At the ML-r²SCAN+rVV10 level, amorphous Te–Bi–O (28.8 at.% Te, 5.5 at.% Bi and 65.8 at.% O) (remark: a learned potential made the glass) shows a Young's modulus E of 43.1 GPa.